Approximate values from a learned model (not calculations):

We ran ML-r2SCAN on a dilute Al solute in Cu (Fm-3m) and found that its heat of solution ΔH$_{sol}$ from the pure element is -0.76 eV.

When a cubic GaP(110)/trigonal HfSe$_2$(0001) stack is calculated with ML-r2SCAN+rVV10 with HSE06 band edges, the valence band offset (GaP relative to HfSe$_2$) is 0.08 eV.

We ran ML-r2SCAN+rVV10 on a learned potential's paths on vacancy-mediated As self-diffusion in Ca$_{10}$As$_2$S$_7$ (P2$_1$/c) (ion charge: 3, path: the easiest) and found that its activation barrier for hopping is 2.12 eV.

We ran an ML model of a dielectric-dependent hybrid with spin–orbit coupling on the PbSnO$_3$–Ba$_{0.5}$Ca$_{0.5}$HfO$_3$ heterointerface, coherently strained to (001)-oriented SrTiO$_3$ (remark: this method failed a lab check) and found that its conduction band offset (Ba$_{0.5}$Ca$_{0.5}$HfO$_3$ relative to PbSnO$_3$) is 1.95 eV.

We ran ML-r2SCAN+rVV10 on non-crystalline Ge$_{40}$Sb$_8$Te$_{52}$ (remark: a learned potential made the glass) and found that its formation energy E$_f$ is 0.06 eV/atom.

We ran ML-r2SCAN+rVV10 with HSE06 band edges on P-3m1 MgI2(0001) on R3c Ag3AsS3(11-20) and found that its valence band offset (MgI$_2$ relative to Ag$_3$AsS$_3$) is -1.94 eV.

We ran ML-r2SCAN with HSE06 band edges on a N substitutional on O (N$_{O}$) in In$_3$GaO$_6$ (R$\bar{3}$) (remark: further charges may be stable) and found that its donor level (+1/0) above E$_v$ is 1.23 eV.

We ran ML-r2SCAN on Hf$_2$Ti$_2$Al$_3$ (P6/mmm) and found that its formation energy is -0.43 eV/atom.

We ran ML-r2SCAN+rVV10 on Fr2TlYI6 (Fm-3m) and found that its hole effective mass is 0.67 mₑ.

When Ti4Cr2InGa (P-4m2) is calculated with ML-r2SCAN, the bulk modulus B is 108 GPa.

When tetragonal NbPd$_3$(001) on cuprite Cu$_2$O(110) is calculated with ML-r2SCAN+rVV10 (remark: this method failed a lab check), the work of interfacial separation is 3.41 J/m2.

When Y2Pt2Hf (C2/c) is calculated with ML-r2SCAN, the predicted energy gap is 0.00 eV.